Estimates, from a fitted model

ML-estimated ΔH_f [eV atom⁻¹]:
Ir14H10, 0.13
Te0.99Se0.01, -0.02
La5In8Pd14, -0.77
Ag3Si, 0.04
Mn0.63Zn0.5Sb, -0.19
Cs7Cu2Cl11, -1.8
Cd4H6O, -0.14
MgN2, -0.31
monoclinic KCeF5 (P21/c), -3.7
ZnSn, -0.02
sodium lutetium tetrafluoride, -4.0
VSnP, -0.44
trigonal TlP3F18 (P-3), -2.6
Na2ZnF6, -2.3
Ti0.99V0.01O2, -3.3
Pd5Sn2, -0.56